These calculated values have been blurred a little, so none is exact.

This section concerns Al0.5625Ga0.4375As0.5Sb0.5/In0.125Al0.1875Ga0.6875As0.5625Sb0.4375 on InP(001), whose valence band offset ΔE_v (positive if lower in In0.125Al0.1875Ga0.6875As0.5625Sb0.4375) in approximate HSE06 + SOC is 0.04 eV.
The approximate r2SCAN result for the peak energy of the highest guest-atom jump of Mg migration by the vacancy mechanism in YOF (R-3m, rhombohedral, on Y's site, paired with a vacancy of Y, charge -4) (remark: 1 of the search's elastic bands or relaxations gave no result, which could hide a lower path; The guest and the vacancy have formal charges of one sign, so they may repel, and be kept together only by the definition) is about 2.0 eV.
If approximate HSE06 is used for a complex of an aluminum substitutional on tin and a niobium substitutional on tin in tetragonal rutile SnO2, the resulting E_bind (neutral pair from neutral constituents, > 0 is attractive) is 2.1 eV.
Approximate r2SCAN dopant–vacancy binding energy (positive for a bound pair) for Ge migration by the vacancy mechanism in Al (Fm-3m, fcc, on Al's site, paired with a vacancy of Al): 0.1 eV.
System: Tl-doped Ta at 750 K; functional: approximate r2SCAN; segregation energy at the most favourable site: -0.04 eV.
Using approximate HSE06, we find that the E_bind (Ga(Si)^{1-} + V(Si)^{3-} ⇌ (Ga(Si)-V(Si))^{4-}, > 0 is attractive) for a complex of a gallium substitutional on silicon and a silicon monovacancy in 4H-SiC (P6_3mc) (remark: Ga_Si–v_Si(-4) may not be converged; Ga_Si–v_Si can rearrange into a lower defect; v_Si can rearrange into a lower defect) is -1.21 eV.
